Formula & Space group & Case & Theory & Remark & Result \\
\hline
Sc$_3$Hf$_2$Sb$_3$ (10-12) surface & P6$_3$/mcm & - & ML-RPBE & - & RPBE-calculated hydrogen adsorption energy ΔE_H* -1.09 eV \\
ordered Ga$_{0.25}$In$_{0.75}$P & P-43m & neutral vacant Ga site, at the Ga-rich extreme & ML-DFT (r2SCAN) & - & formation enthalpy 4.75 eV \\
CuAu(101) [P4/mmm]/Sn$_2$S$_3$(001) [Pnma] Schottky contact & - & - & ML-r2SCAN+rVV10 with HSE06 band edges & this method failed a lab check & n-type Schottky barrier height 0.42 eV \\
H$_{16}$C$_{26}$S$_6$IN$_5$ & C2/c & - & ML-hybrid DFT (HSE06) & - & estimated band-gap energy 2.33 eV \\
Na$_3$VO$_3$Se & R3c & - & ML-hybrid DFT (HSE06) & - & estimated band-gap energy 3.94 eV \\
LaInOSe$_2$ & Aem2 & - & ML-DFT (r2SCAN) & - & electron effective mass m* 0.44 m₀ \\
YHTeSe & P2$_1$/c & neutral vacant H site, at the H-rich extreme & ML-r2SCAN+rVV10 & - & formation enthalpy 0.74 eV \\
88SiO$_2$-4.7Sc$_2$O$_3$-7.3TiO$_2$ glass (mol%) & - & - & ML-hybrid DFT (HSE06) & a learned potential made the glass & estimated band gap (tail states included) 5.15 eV \\